Estimates from a network trained on simulations for materials that may not exist (not calculations):

BaSiMnPuO₆ in Pc | ML-r²SCAN+U | predicted energy gap: 1.12 eV
FeTl₃Sb₂S₆ in Pnma | ML-r²SCAN and r²SCAN+rVV10 | static dielectric constant: 36.5
a-CaMgO₂ on top of Ge | ML-r²SCAN with hybrid band edges (remark: a learned potential made the glass; this method failed a lab check) | conduction band offset of CaMgO₂ with respect to Ge: 2.26 eV
Pt₂Pd₃In₁₂LaCa₃ in Pmmm | ML-DFT (r2SCAN) | plasma frequency: 3.88 eV
La9GaGe2C21 in P42/mmc, (102) surface | ML-DFT (r2SCAN) | surface energy: 0.88 J m-2
amorphous Ge56Si36Y8 oxide | ML-hybrid DFT (HSE06) (remark: a learned potential made the glass) | predicted electronic band gap taking tail states into account: 5.19 eV
Cmce P(010) on Ia-3 Y2O3(110) | ML-r²SCAN+rVV10 (remark: this method failed a lab check) | work of separation W_sep: 0.48 J m-2
scandium monosilicide (ScSi) in Cmcm, vacancy-mediated Si self-diffusion, path: the easiest | ML-r²SCAN on a learned potential's paths | migration energy ΔE_m: 0.72 eV
RuGa₂O₅ in R-3m | ML-DFT (r2SCAN) | plasma frequency: 0.88 eV
MoAl₅La₅BaS₁₈ in P4mm | ML-DFT (r2SCAN) | K_0: 53 GPa
Zr₅Ge₃/InP(110) Schottky contact | ML-r²SCAN with HSE06 band edges (remark: this method failed a lab check) | electron injection barrier: 0.31 eV
film of cubic FeS₂(100) on orthorhombic ScAlN₂(100) [wurtzite (11-20)] | ML-r²SCAN+rVV10 with HSE06 band edges | valence band offset of FeS₂ with respect to ScAlN₂: 0.11 eV
BiAgCaS₃ in P2₁/m | ML-DFT (r2SCAN) | r2SCAN-BTE orientationally averaged lattice thermal conductivity at 300 K in the isotopically pure limit: 0.92 W m⁻¹ K⁻¹
Cs₂TeBr₂F₄ in P-1, (2-10) slab | ML-DFT (PBEsol) | E_vac − E_VBM: 6.13 eV
Cs2HfSe3 in P21/m, Gd on Hf's site | ML-hybrid DFT (HSE06) (remark: further charges may be stable; 4f levels left out) | (-/0) CTL above the VBM: 0.35 eV
La₂SrBaO₅ in C2/m, 300 K | ML-DFT (r2SCAN) | κ_lat without phonon-isotope scattering: 2.12 W m⁻¹ K⁻¹
amorphous Ga₂₄Si₁₂S₆₄ | an ML model of a learned potential | ρ_mass: 2.60 g cm⁻³
In₃Zr₄Ge in Pmm2 | ML-DFT (r2SCAN) | G: 50 GPa
F-43m AlAs(110) on Pnma BaCO3(100) | ML-r²SCAN+rVV10 with HSE06 band edges | valence band offset of AlAs with respect to BaCO₃: 3.24 eV
wurtz-stannite Cu₂MgSiS₄(010) covered by cubic HfO₂(111) | ML-r²SCAN+rVV10 (remark: this method failed a lab check) | work of separation W_sep: 0.71 J m-2
InCu₂BSe₄ in I-4, In-site Mg (Mg_In) | ML-r²SCAN with HSE06 band edges (remark: further charges may be stable) | (-/0) CTL above the VBM: 0.04 eV
Pd₃YGe₂ in P6/mmm | ML-hybrid DFT (HSE06) | predicted energy gap: 0.00 eV
Ta₂B(101) (CuAl2 structure)/Bi(0001) interface | ML-r²SCAN+rVV10 (remark: this method failed a lab check) | work of separation W_sep: 2.12 J m-2
Tc₃Pt on top of a-SiO₂ | ML-DFT (r2SCAN) (remark: a learned potential made the glass) | work of separation W_sep without relaxation: 1.00 J m-2
Na₆SO₈TeF₂ in Cm | ML-r²SCAN+rVV10 | heat of formation: -2.09 eV atom⁻¹
ordered Hg₀.₂Cd₀.₈Se in R3m | ML-r²SCAN+rVV10 | heat of formation: -0.61 eV atom⁻¹
amorphous In82Sn14Ti4 oxide | ML-DFT (r2SCAN) (remark: a learned potential made the glass) | ε(0): 16.5
V₂HfCaO₈ in I-4m2, vanadium on the Hf site | ML-r²SCAN with HSE06 band edges (remark: further charges may be stable) | (0/+) CTL above the VBM: 1.54 eV
Pt₈Cr in I4/mmm | ML-DFT (r2SCAN) | predicted energy gap: 0.00 eV
junction between PbSnO₃ and KNbO₃, pseudomorphic on LaInO₃(001) | an ML model of a dielectric-dependent hybrid with spin–orbit coupling (remark: this method failed a lab check) | valence band offset of PbSnO₃ with respect to KNbO₃: 0.18 eV
junction between Zn₀.₈₁₂₅Mg₀.₁₈₇₅Se₀.₁₈₇₅Te₀.₈₁₂₅ and ZnTe, pseudomorphic on In₀.₀₅Ga₀.₉₅As(001) | ML-HSE06 with spin–orbit coupling (remark: this method failed a lab check) | conduction band offset of ZnTe with respect to Zn₀.₈₁₂₅Mg₀.₁₈₇₅Se₀.₁₈₇₅Te₀.₈₁₂₅: 0.13 eV
VB₂/AlN(0001) Schottky contact | ML-r²SCAN with HSE06 band edges (remark: this method failed a lab check) | electron injection barrier: 2.80 eV